# Predictions of a model fitted to DFT for possibly hypothetical materials (not first-principles results)

Within ML-DFT (r2SCAN), the (21-30) surface of Ti2CdN (space group P-3m1) is found to have a surface energy per unit area of 1.64 J/m^2.